Predictions of a model fitted to DFT.

Calculations on C16H19NO (P-1) with ML-r²SCAN+rVV10 yield a ΔEf of -0.10 eV atom⁻¹.

With ML-r²SCAN+U+rVV10, we obtain for orthorhombic SnFeMnTaO8 (Cmmm) a ΔEf of -2.21 eV atom⁻¹.